Crystal  Space group  Method  Result
WHfO4  I41/amd  ML-HSE06  high-frequency dielectric constant 5.48
PbZrS3  Pm-3m  ML-HSE06, on the structure from r2SCANh  HSE06 electronic dielectric constant 10.3
MnGa2S4  P21/c  ML-HSE06  high-frequency dielectric constant 4.99
ZnRb2Te2  Ibam  ML-r2SCAN  electronic dielectric permittivity ε_el (r2SCAN meta-GGA) 4.41
Rb3TePPd6O17  C2/m  ML-r2SCAN  electronic dielectric permittivity ε_el (r2SCAN meta-GGA) 5.61
Cd2Ge3O8  C2/m  ML-r2SCAN and HSE06  high-frequency dielectric constant 3.69
CaGeB2O6  R-3  ML-HSE06  high-frequency dielectric constant 2.99
Al2CdSiAs4  I-4  ML-r2SCAN  electronic dielectric permittivity ε_el (r2SCAN meta-GGA) 9.7
Sn3Sr2BaF12  P4/nmm  ML-r2SCAN and r2SCAN+rVV10  high-frequency dielectric constant 2.89
Cu3FeCa4Si4O16  P-1  ML-r2SCAN+U and HSE06  high-frequency dielectric constant 3.31
Mg3TeO6  R-3  ML-HSE06  high-frequency dielectric constant 3.05
As4Ta2O11  P-1  ML-r2SCAN  high-frequency dielectric constant 4.08
TaAlSr4O8  Cmmm  ML-r2SCANh  high-frequency dielectric constant 3.64
AuTlCl2  C2/m  ML-r2SCAN  electronic dielectric permittivity ε_el (r2SCAN meta-GGA) 4.28
FeTlRb2O4  P1  ML-r2SCAN  electronic dielectric permittivity ε_el (r2SCAN meta-GGA) 3.90
Ba4As2O  I4/mmm  ML-r2SCANh  high-frequency dielectric constant 7.07